Machine-learning estimates, not calculations

{"formula": "monoclinic HfO2", "sg": "P21/c", "case": "substitutional W on the Hf sublattice paired with W substituting for Hf", "xc": "ML-predicted HSE06", "remark": "shallow levels aren't counted", "+4/+3 level, VBM-referenced [eV]": 2.34}
{"formula": "silicon", "case": "Te_Si substitution paired with interstitial Na", "xc": "ML-predicted HSE06", "remark": "shallow levels aren't counted", "transition level above valence band (+3/+2) [eV]": 0.23}
{"formula": "wurtzite AlN", "case": "S_N-Li_i pair", "xc": "ML-estimated HSE06", "remark": "shallow levels aren't counted", "transition level above valence band (+2/+1) [eV]": 4.53}
{"formula": "diamond-cubic Ge", "sg": "Fd3̄m", "case": "substitutional Bi paired with vanadium at an interstitial site", "xc": "ML-HSE06", "remark": "shallow levels aren't counted", "transition level above valence band (+2/+1) [eV]": 0.35}
{"formula": "hexagonal La2O3", "case": "Al on La's site next to P on La's site", "xc": "surrogate HSE06", "remark": "shallow levels aren't counted", "transition level above valence band (+3/+2) [eV]": 0.51}
{"formula": "α-Al2O3", "case": "single Zr atom replacing Al and Fe on the Al sublattice side by side", "xc": "surrogate HSE06", "remark": "shallow levels aren't counted", "-2/-3 thermodynamic level (from VBM) [eV]": 7.88}
{"formula": "monoclinic Ga2O3", "case": "1NN complex of an extra Ga atom between lattice sites with Ti substituting for Ga", "xc": "estimated HSE06", "remark": "shallow levels aren't counted", "transition level for +3/+1 relative to the VBM [eV]": 3.63}
{"formula": "β-Si3N4", "case": "P at a Si site next to Re replacing a Si atom", "xc": "ML-predicted HSE06", "remark": "shallow levels aren't counted", "ε(+3/+2) referenced to the valence band edge [eV]": 0.23}
{"formula": "ceria (CeO2)", "sg": "Fm-3m", "case": "Sb on Ce's site next to interstitial vanadium (V, which isn't a vacancy)", "xc": "estimated HSE06", "remark": "shallow levels aren't counted", "(3+/4+) transition level above the valence band [eV]": 2.3}
{"formula": "wurtzite GaN", "case": "complex of a missing N atom and a Ga interstitial", "xc": "ML-HSE06", "remark": "shallow levels aren't counted", "E(0/-1) − E_VBM [eV]": 3.17}
{"formula": "monoclinic ZrO2", "case": "Ga occupying one Zr site and the Mo-on-Zr substitution side by side", "xc": "ML-HSE06", "remark": "shallow levels aren't counted", "+3/+2 level relative to the VBM [eV]": 0.17}
{"formula": "4H-SiC", "case": "first-neighbour pair formed by an extra Li atom between lattice sites and As substituting for Si", "xc": "ML-estimated HSE06", "remark": "shallow levels aren't counted", "ε(+2/0) above the valence band maximum [eV]": 2.41}
{"formula": "α-quartz SiO2", "case": "nearest-neighbor pair of zinc on the silicon site and carbon at an oxygen site", "xc": "surrogate HSE06", "remark": "shallow levels aren't counted", "thermodynamic charge transition level (+2/+1) from the valence band [eV]": 2.67}
{"formula": "bixbyite Sc2O3", "case": "nearest-neighbor pair of an extra, interstitial Fe atom and Te substituting for O", "xc": "ML-estimated HSE06", "remark": "shallow levels aren't counted", "+3/+2 ionization level above the VBM [eV]": 1.55}
{"formula": "cubic GaAs", "case": "As on Ga's site next to La on Ga's site", "xc": "ML-predicted HSE06", "remark": "shallow levels aren't counted", "location of ε(+2/+1) above the valence band edge [eV]": 0.52}
{"formula": "wurtzite ZnO", "case": "Ta occupying one Zn site paired with the O monovacancy at nearest-neighbour distance", "xc": "ML-predicted HSE06", "remark": "shallow levels aren't counted", "+5/+3 level relative to the VBM [eV]": 0.46}